Neural-network predictions for materials that may not exist (not first-principles results):

compound & symmetry & method & effective d33 along the optimum direction [pC/N] \\
\hline
LaYSe2F2 & P4mm & ML-r²SCAN & 2.4 \\